Predictions of a model fitted to DFT (not calculations)

[ML-DFT-HSE06] BeSe (beryllium selenide) (No. 216), point defect N_Se (remark: further charges may be stable): transition level below conduction band (0/-1) = 3.34 eV
[ML-DFT-HSE06] Ho2ZnS4 (No. 62), point defect Zr_Ho (remark: further charges may be stable; 4f levels left out): transition level below conduction band (0/-1) = 0.18 eV
[ML-DFT-HSE06] ordered W0.5Mo0.5Se2 (No. 38), point defect N_Se (remark: further charges may be stable): transition level below conduction band (0/-1) = 1.19 eV
[ML-r²SCAN+rVV10 with HSE06 band edges] CdMgTe2 (I-42d), interstitial Te (remark: further charges may be stable): transition level below conduction band (0/-1) = 0.41 eV
[ML-r²SCAN with HSE06 band edges] YOF (R-3m), N on O's site (remark: further charges may be stable): transition level below conduction band (0/-1) = 4.18 eV
[ML-DFT-HSE06] Cu2CdSiSe4 (Pmn21), In on Si's site (remark: further charges may be stable): transition level below conduction band (0/-1) = 1.49 eV
[ML-DD-RSH-CAM] Al6In5GaN12 (No. 1), point defect Va_N (remark: further charges may be stable): transition level below conduction band (0/-1) = 0.01 eV
[ML-r²SCAN with HSE06 band edges] TlScO3 (Ibca), interstitial Sc (remark: further charges may be stable): transition level below conduction band (0/-1) = 0.01 eV
[ML-r²SCAN with HSE06 band edges] ZnHfF6 (No. 67), point defect F_i (remark: further charges may be stable): transition level below conduction band (0/-1) = 6.07 eV
[ML-r²SCAN with HSE06 band edges] Ba4PtTi2O10 (No. 64), point defect Al_Ti (remark: further charges may be stable): transition level below conduction band (0/-1) = 3.01 eV
[ML-r²SCAN+rVV10 with HSE06 band edges] Mg3CdSe4 (P42/nbc), Se on Cd's site (remark: further charges may be stable): transition level below conduction band (0/-1) = 0.67 eV
[ML-DFT-HSE06] CdP2 (cadmium diphosphide) (No. 98), point defect C_P (remark: further charges may be stable): transition level below conduction band (0/-1) = 1.09 eV
[ML-DD-RSH-CAM] K2Au2SnS4 (P-1), Cl on S's site (remark: further charges may be stable): transition level below conduction band (0/-1) = 1.08 eV
[ML-r²SCAN with HSE06 band edges] HgNiSe2 (No. 33), point defect Hg_Se (remark: further charges may be stable): transition level below conduction band (0/-1) = 0.13 eV
[ML-DD-RSH-CAM] Ag2SnTeSe2 (No. 36), point defect As_Sn (remark: further charges may be stable): transition level below conduction band (0/-1) = 0.26 eV
[ML-r²SCAN with HSE06 band edges] Nb2ZnGeS4 (No. 31), point defect As_Ge (remark: further charges may be stable): transition level below conduction band (0/-1) = 0.10 eV
[ML-DFT-HSE06] Cu2CdGeTeBr3 (No. 8), point defect Va_Cu (remark: further charges may be stable): transition level below conduction band (0/-1) = 1.30 eV
[ML-DFT-HSE06] GaTaO4 (gallium tantalate) (No. 13), point defect As_O (remark: further charges may be stable): transition level below conduction band (0/-1) = 1.76 eV
[ML-r²SCAN with HSE06 band edges] Be15VS16 (No. 160), point defect In_V (remark: further charges may be stable): transition level below conduction band (0/-1) = 0.57 eV
[ML-r²SCAN with HSE06 band edges] rhombohedral dysprosium oxyfluoride, point defect C_O (remark: further charges may be stable; 4f levels left out): transition level below conduction band (0/-1) = 3.09 eV
[ML-DD-RSH-CAM] double perovskite Ba2TmNbO6, point defect B_O (remark: further charges may be stable; 4f levels left out): transition level below conduction band (0/-1) = 1.56 eV
[ML-DFT-HSE06] TbTcB2O5F3 (P-1), interstitial F (remark: further charges may be stable; 4f levels left out): transition level below conduction band (0/-1) = 2.62 eV
[ML-r²SCAN+rVV10 with HSE06 band edges] Na2In2TeSe3 (No. 5), point defect Si_In (remark: further charges may be stable): transition level below conduction band (0/-1) = 0.14 eV
[ML-DFT-HSE06] GaAlO3 (No. 33), point defect Mg_Ga (remark: further charges may be stable): transition level below conduction band (0/-1) = 3.89 eV
[ML-r²SCAN with HSE06 band edges] Nb2O5 (C2/m), W on Nb's site (remark: further charges may be stable): transition level below conduction band (0/-1) = 0.09 eV
[ML-DFT-HSE06] Fr6Sr2Mg3H16 (No. 164), point defect Va_H (remark: further charges may be stable): transition level below conduction band (0/-1) = 0.12 eV
[ML-DD-RSH-CAM] Ag2Ti4O9 (No. 12), point defect H_i (remark: further charges may be stable): transition level below conduction band (0/-1) = 0.52 eV
[ML-DD-RSH-CAM] Sr2MgN2 (No. 139), point defect Li_Mg (remark: further charges may be stable): transition level below conduction band (0/-1) = 1.34 eV
[ML-DFT-HSE06] Mn3SeS2 (No. 9), point defect Va_S (remark: further charges may be stable): transition level below conduction band (0/-1) = 0.40 eV
[ML-r²SCAN with HSE06 band edges] CdGaPS (No. 160), point defect F_Ga (remark: further charges may be stable): transition level below conduction band (0/-1) = 0.77 eV
[ML-DFT-HSE06] Ag2SnTeS2 (No. 44), point defect Pd_Sn (remark: further charges may be stable): transition level below conduction band (0/-1) = 0.39 eV
[ML-DFT-HSE06] wurtz-stannite Cu2HgSiS4, point defect B_Si (remark: further charges may be stable): transition level below conduction band (0/-1) = 1.51 eV